formula, method, remark, predicted optical band gap (Tauc) [eV]
glassy Si₀.₅₂La₀.₄Ca₀.₀₈O₁.₇₂, ML-r2SCAN with HSE06's shift, a learned potential made the glass; this method failed a lab check, 6.3